Estimates for ideal, clean interfaces

With ML-estimated r2SCAN+rVV10, we obtain for hexagonal La(0001)/orthorhombic Ni$_{3}$B(010) an ideal work of separation of 3.97 J/m2.
With ML-estimated r2SCAN+rVV10, we obtain for cubic V(100)/orthorhombic ScGe(001) an ideal work of separation of 3.03 J/m2.
With ML-estimated r2SCAN+rVV10, we obtain for hexagonal NbGe$_{2}$(10$\bar{1}$1)/tetragonal SnO$_{2}$(100) (remark: this method failed a lab check: work of separation) an ideal work of separation of 1.68 J/m2.
With ML-estimated r2SCAN+rVV10, we obtain for cubic Ge(110)/monoclinic Gd$_{3}$BiO$_{3}$(100) an ideal work of separation of 1.24 J/m2.
With ML-estimated r2SCAN+rVV10, we obtain for Ca(001) deposited on ruthenium diboride-type RuB$_{2}$(210) (remark: this method has passed no lab check, and failed one on pairs that react) an ideal work of separation of 2.48 J/m2.
Calculations on monoclinic Ni$_{5}$Ge$_{3}$(100)/cubic NaF(100) with ML-estimated r2SCAN+rVV10 (remark: this method failed a lab check: work of separation) yield an ideal work of separation of 0.65 J/m2.
With ML-estimated r2SCAN+rVV10, we obtain for P42/mnm CoGa3(100) on P63mc ZnO(10-10) (remark: this method failed a lab check: work of separation) an ideal work of separation of 1.5 J/m2.
Calculations on tetragonal NbPd$_{3}$(101)/cubic V$_{3}$Sn(110) with ML-estimated r2SCAN+rVV10 yield an ideal work of separation of 5.53 J/m2.
With ML-estimated r2SCAN+rVV10, we obtain for cubic YNiBi(110)/cubic LiBr(100) an ideal work of separation of 0.48 J/m2.
With ML-estimated r2SCAN+rVV10, we obtain for rhombohedral KLaS$_{2}$(10$\bar{1}$4)/tetragonal Cu$_{2}$CdGeTe$_{4}$(001) an ideal work of separation of 0.62 J/m2.
Calculations on hexagonal Co(0001)/tetragonal SeO$_{2}$(100) with ML-estimated r2SCAN+rVV10 (remark: this method failed a lab check: work of separation) yield an ideal work of separation of 1.12 J/m2.
Calculations on cubic NbC(100)/hexagonal NiSb(10$\bar{1}$0) with ML-estimated r2SCAN+rVV10 yield an ideal work of separation of 0.94 J/m2.
Calculations on cubic BP(111)A/orthorhombic AlInN$_{2}$(010) [wurtzite (10-10)] with ML-estimated r2SCAN+rVV10 yield an ideal work of separation of 3.36 J/m2.
With ML-estimated r2SCAN+rVV10, we obtain for cubic Ac(100)/cubic ScF$_{3}$(110) (remark: this method failed a lab check: work of separation) an ideal work of separation of 0.78 J/m2.
With ML-estimated r2SCAN+rVV10, we obtain for orthorhombic ZrSi(010)/hexagonal V$_{2}$AlC(0001) an ideal work of separation of 4.49 J/m2.
Calculations on cubic ScN(100)/cubic InAs(100) with ML-estimated r2SCAN+rVV10 yield an ideal work of separation of 0.92 J/m2.
Calculations on I4/mmm TiH2(101) on C2/c Ta2O5(100) with ML-estimated r2SCAN+rVV10 (remark: this method failed a lab check: work of separation) yield an ideal work of separation of 1.61 J/m2.
Calculations on cubic RuAl(100)/cubic Au(111) with ML-estimated r2SCAN+rVV10 yield an ideal work of separation of 3.37 J/m2.
With ML-estimated r2SCAN+rVV10, we obtain for P63/mcm Y5Ge3(0001) on P-62m CaAgP(10-10) (remark: this method failed a lab check: work of separation) an ideal work of separation of 2.38 J/m2.
With ML-estimated r2SCAN+rVV10, we obtain for cubic ScRh$_{3}$(111)/orthorhombic BiGaO$_{3}$(010) (remark: this method failed a lab check: work of separation) an ideal work of separation of 1.6 J/m2.
With ML-estimated r2SCAN+rVV10, we obtain for I41md TaP(001) on I4/mmm In(110) an ideal work of separation of 3.35 J/m2.
Calculations on hexagonal C(0001)/cubic TiRu(100) with ML-estimated r2SCAN+rVV10 yield an ideal work of separation of 2.18 J/m2.
With ML-estimated r2SCAN+rVV10, we obtain for P42/nmc Nb4O5(100) on P63/mmc Nb4AlC3(0001) an ideal work of separation of 3.52 J/m2.
With ML-estimated r2SCAN+rVV10, we obtain for rhombohedral B$_{13}$C$_{2}$(0001)/hexagonal WN(0001) an ideal work of separation of 6.46 J/m2.
Calculations on rhombohedral RbLaO$_{2}$(10$\bar{1}$4)/cubic C(110) with ML-estimated r2SCAN+rVV10 yield an ideal work of separation of 0.65 J/m2.
With ML-estimated r2SCAN+rVV10, we obtain for P42/mnm IrO2(110) on Pm-3m PrMg(100) an ideal work of separation of 5.3 J/m2.
Calculations on cubic CsCl(100)/tetragonal Ga$_{2}$AsP(001) [zincblende (100)] with ML-estimated r2SCAN+rVV10 yield an ideal work of separation of 0.44 J/m2.
Calculations on Rh(111) on PtSi(210) (MnP structure) with ML-estimated r2SCAN+rVV10 (remark: this method has passed no lab check, and failed one on pairs that react) yield an ideal work of separation of 3.55 J/m2.
With ML-estimated r2SCAN+rVV10, we obtain for cubic CoSi(100)/hexagonal Y$_{5}$Ge$_{3}$(10$\bar{1}$0) an ideal work of separation of 2.87 J/m2.
With ML-estimated r2SCAN+rVV10, we obtain for cubic CoSi$_{2}$(111)/cubic YZn(111) an ideal work of separation of 2.88 J/m2.
Calculations on Fm-3m Rh(100) on Fm-3m Pd(111) with ML-estimated r2SCAN+rVV10 yield an ideal work of separation of 4.26 J/m2.
With ML-estimated r2SCAN+rVV10, we obtain for cubic HfW$_{2}$(100)/tetragonal Cr$_{5}$B$_{3}$(001) an ideal work of separation of 5.82 J/m2.